Every entry in this file is a machine-learned estimate of what the listed functional would return, not a calculated or measured result. Some random noise has been added.

We report the ML-predicted HSE06 total binding energy (fully separated minus clustered, neutral charge states throughout) for a single SbAl3V defect in germanium as 2.8 eV.
System: the Mn_Ge substitutional defect in the first coordination shell of a single S atom replacing Si in SiGe, ordered as zinc blende (the real alloy is random); functional: ML-predicted HSE06; binding energy (separated minus paired, all defects neutral): 2.0 eV.
The interstitial trapping energy obtained with ML-predicted HSE06 for the Hf interstitial held at a vacant site bordered by three Be in substitutional positions in Si (Fd-3m) (remark: all defects neutral) is 3.2 eV.
Next is SiGe, ordered as zinc blende (the real alloy is random) with an interstitial Ta atom sitting right next to the Be-on-Si substitution, where ML-predicted HSE06 puts the binding energy (cost of moving the two defects far apart, all species neutral) at 2.0 eV.
Evaluating the binding energy (cost of moving the two defects far apart, all species neutral) for germanium containing a single Nb interstitial and substitutional O on the Ge site as nearest neighbours with ML-predicted HSE06 gives 2.9 eV.
In this work, the interstitial detachment energy (cost of moving the added interstitial far from the cluster, all species neutral) for the complex formed when a single Ti interstitial joins a vacancy decorated with four Ga on adjacent substitutional sites in Si (Fd-3m) at the ML-predicted HSE06 level is 1.93 eV.
The ML-predicted HSE06 prediction for the binding energy (separated minus paired, all defects neutral) of the Re_Si substitutional defect next to one Hf atom in place of a host Si atom in Si is about 2.0 eV.
In the ML-predicted HSE06 description of an interstitial Zn atom immediately neighbouring the Hf_Ge substitutional defect in germanium, the pair binding strength (energy by which the neutral pair lies below its separate neutral constituents) is 0.6 eV.
Evaluating the binding energy of the added interstitial for the Mo_i defect held at a cluster of two Sn substituted next to a vacancy in Si (Fd-3m) (remark: all defects neutral) with ML-predicted HSE06 gives 2.2 eV.
Here the neutral complex binding energy for an interstitial Cl atom in the first coordination shell of an interstitial Li atom in Ge is given by ML-predicted HSE06 as 0.1 eV.
Evaluating the pairwise binding energy for the nearest-neighbour configuration of substitutional Zr and As at a site normally held by Ge in germanium (remark: all defects neutral) with ML-predicted HSE06 gives 1.1 eV.
With exchange and correlation described by ML-predicted HSE06, the neutral binding energy (referenced to the two isolated neutral defects, positive if pairing is favoured) for the 1NN complex of one Cu atom in an interstitial position with the N-on-Ge substitution in Ge is about 1.7 eV.
If you need the complex binding energy (sum of the two neutral formation energies minus that of the neutral pair) for the nearest-neighbour pair of substitutional Ga on the Ge site and substitutional Se in Ge, ML-predicted HSE06 gives 1.6 eV.
ML-predicted HSE06 predicts the pairing energy (isolated neutral defects minus neutral pair, positive if bound) for a single Li interstitial paired with W at an interstitial site at nearest-neighbour distance in Si (Fd-3m) to be 0.7 eV.
